a-Lu0.9P0.1B1.76Mg0.2/gallium nitride insulator-semiconductor interface by ML-r²SCAN with hybrid band edges (remark: a learned potential made the glass; this method failed a lab check) => electron barrier 0.87 eV
Mn3Ni2Rh2As4 (space group Pm) by ML-hybrid DFT (HSE06) => estimated band gap 0.00 eV